Compound & Symmetry & Functional & Result \\
\hline
TcTe$_{3}$ (20-21) surface & P6$_{3}$/mmc & ML-r²SCAN & work function 4.8 eV \\
Tl2BaNpF8 & I-4m2 & ML-r²SCAN+U & estimated E$_{gap}$ 2.3 eV \\